ML-HSE06 with spin–orbit coupling gives the In₀.₅Al₀.₅As₀.₉₃₇₅P₀.₀₆₂₅/Hg₀.₃₁₂₅Cd₀.₀₆₂₅Mg₀.₆₂₅S₀.₃₁₂₅Se₀.₆₈₇₅ heterojunction grown on AlP(001) (remark: this method failed a lab check) a ΔE_c (Hg₀.₃₁₂₅Cd₀.₀₆₂₅Mg₀.₆₂₅S₀.₃₁₂₅Se₀.₆₈₇₅ relative to In₀.₅Al₀.₅As₀.₉₃₇₅P₀.₀₆₂₅) of -0.47 eV.

ML-r2SCAN+U predicts that the (103) surface plane of Sr₂YFe₃O₈ (P4/mmm) (from the bulk band edges) has an ionization potential (IP) of 4.91 eV.

ML-r2SCAN+rVV10 with HSE06 band edges predicts that Cu(111)/HfGeO₄(112) has a Schottky barrier to the conduction band of 2.96 eV.

ML-r2SCAN meta-GGA predicts that the (221) surface of Ba2GaNbO6 (Fm-3m) (from the bulk band edges) has an ionization potential (IP) of 5.89 eV.

ML-r2SCAN meta-GGA gives Sc₄Cu₃Ag (P4/mmm) a Drude plasma energy ħΩ_p of 4.99 eV.

ML-r2SCAN+rVV10 with HSE06 band edges predicts that a tetragonal InGaSb₂(100) [zincblende (110)]/orthorhombic SrCaSn(100) junction has a ΔE_v (InGaSb₂ relative to SrCaSn) of -0.09 eV.

ML-r2SCAN meta-GGA gives dilute-limit Sc incorporation in body-centered cubic W an impurity solution energy relative to its pure element of 0.17 eV.

ML-r2SCAN+U predicts that SrNiP2O7 (C2) has an effective mass of a hole (m*_h) of 9.7 m₀.

ML-r2SCAN meta-GGA predicts that ScTi₃Mn₃SiGe (Cmmm) has a bulk modulus B of 96 GPa.

ML-HSE06 on a learned potential's paths predicts that Sr migration by the vacancy mechanism in SrSb2O6 (C2221) (charge: 2, path: the easiest) has a migration barrier of 2.29 eV.

ML-r2SCAN+rVV10 with HSE06 band edges predicts that a rhombohedral PtCoO₂(011̄2) contact on trigonal Ba₃MgNb₂O₉(112̄0) (remark: this method failed a lab check) has a Schottky barrier to the conduction band of 1.06 eV.

ML-HSE06 hybrid DFT predicts that MgLu₂O₄ (P2/m) has an ε_s of 18.8.